According to ML-r²SCAN, Ca2MgGeN (P4/mmm) has a plasma frequency ωp of 3.37 eV.